Estimates from a network trained on simulations for real and hypothetical materials (not first-principles results):

monoclinic Ca3K5Cs2H17 (#9) by ML-HSE06 => predicted band gap 3.94 eV
orthorhombic Sn3Ag3Y3Sb4Se15 (#19) by ML-HSE06 => predicted band gap 1.34 eV
tetragonal AuCa8As5 (#82) by ML-HSE06 => predicted band gap 1.52 eV
cubic Sn3CaTe4 (#221) by ML-HSE06 => predicted band gap 0.24 eV
triclinic C16H26Cu2La4O12 (#2) by ML-HSE06 => predicted band gap 4.65 eV
orthorhombic LaInSe3 (#36) by ML-GW (G0W0 from r²SCAN) => predicted band gap 2.31 eV
Pr5Mg2GeC2I6Br9 (P-31m) by ML-HSE06 (remark: 4f levels left out) => predicted band gap 2.59 eV
trigonal Sr2Li4SbO2Br (#156) by ML-HSE06 => predicted band gap 1.94 eV
tetragonal CaCuS2 (#122) by ML-HSE06 => predicted band gap 0.00 eV
tetragonal Bi8Ca21Sr3I24 (#123) by ML-HSE06 => predicted band gap 1.50 eV
monoclinic CaAl2N8H16 (#7) by ML-HSE06 => predicted band gap 4.77 eV
orthorhombic CeBa2O4 (#64) by ML-HSE06 => predicted band gap 4.21 eV
monoclinic Fe3Sc2ZrF19 (#5) by ML-HSE06 => predicted band gap 5.28 eV
rhombohedral FePt2AsO6 (#146) by ML-HSE06 => predicted band gap 1.51 eV
Ca4HgSe5 (R3m) by ML-G0W0 with spin-orbit coupling => predicted band gap 2.19 eV
MgZn5Te3S3 (P1) by ML-HSE06 => predicted band gap 2.61 eV
monoclinic Pd2TeSe3 (#12) by ML-HSE06 => predicted band gap 0.00 eV
orthorhombic IrCoCa2N2 (#47) by ML-HSE06 => predicted band gap 0.00 eV
monoclinic CdLi2SiSe3S (#8) by ML-DD-r²SCANH with spin-orbit coupling => predicted band gap 3.71 eV
CaGa2O4 (P6322) by ML-HSE06 => predicted band gap 4.54 eV
SrOSe (Cmce) by ML-HSE06 => predicted band gap 1.79 eV
orthorhombic C2CaO3 (#70) by ML-HSE06 => predicted band gap 4.68 eV
Ba2WO5 (Pna21) by ML-DD-RSH-CAM with spin-orbit coupling => predicted band gap 5.76 eV
tetragonal MgCa3Se4 (#123) by ML-HSE06 => predicted band gap 2.98 eV